Estimated by a model fitted to DFT

estimated r2SCAN+rVV10 predicts that tetragonal MoSi₂(110)/cubic AgCl(100) (remark: this method failed a lab check: work of separation) has a work of separation of 1.3 J/m2.
estimated r2SCAN+rVV10 predicts that orthorhombic RuB₂(100)/hexagonal LaZn₅(0001) has a work of separation of 3.1 J/m2.
estimated r2SCAN+rVV10 predicts that cubic ZrB₁₂(110)/cubic Bi₂Ir₂O₇(110) has a work of separation of 4 J/m2.
estimated r2SCAN+rVV10 predicts that orthorhombic SrSn(010)/tetragonal CrO₂(100) has a work of separation of 2.1 J/m2.
estimated r2SCAN+rVV10 predicts that Pnma NiSi(001) on C2/c SrAl4O7(110) (remark: this method failed a lab check: work of separation) has a work of separation of 1.8 J/m2.
estimated r2SCAN+rVV10 gives orthorhombic BaZnOS(011)/orthorhombic BiCuS₂(100) a work of separation of 0.8 J/m2.
estimated r2SCAN+rVV10 predicts that Pm-3m HoRh(110) on R-3m KBiS2(10-14) (remark: this method failed a lab check: work of separation) has a work of separation of 1.8 J/m2.
estimated r2SCAN+rVV10 gives cubic Co₂MnGa(111)/orthorhombic BaCu₂Se₂(100) (remark: this method failed a lab check: work of separation) a work of separation of 2.7 J/m2.
estimated r2SCAN+rVV10 predicts that orthorhombic ZrGe₂(010)/cubic RuSi(100) (remark: this method failed a lab check: work of separation) has a work of separation of 3.1 J/m2.
estimated r2SCAN+rVV10 gives Fm-3m ZrB12(100) on P4132 Ta3Al2C(100) a work of separation of 5 J/m2.
estimated r2SCAN+rVV10 predicts that cubic LaS(100)/tetragonal NbIr(100) has a work of separation of 2.4 J/m2.
estimated r2SCAN+rVV10 gives C2/m Ga2O3(100) on Ibam SiS2(100) a work of separation of 0.2 J/m2.
estimated r2SCAN+rVV10 predicts that hexagonal WB₂(0001)/cubic CaF₂(111) (remark: this method failed a lab check: work of separation) has a work of separation of 0.6 J/m2.
estimated r2SCAN+rVV10 predicts that trigonal Co₂AlSi₂(112̄0)/cubic SrSe(100) (remark: this method failed a lab check: work of separation) has a work of separation of 0.8 J/m2.
estimated r2SCAN+rVV10 gives cubic LaPd₃(111)/orthorhombic AgCu₂PS₄(110) (remark: this method failed a lab check: work of separation) a work of separation of 1.3 J/m2.
estimated r2SCAN+rVV10 predicts that orthorhombic Pt₃Ge₂(001)/tetragonal Pt₂Si(100) has a work of separation of 2.3 J/m2.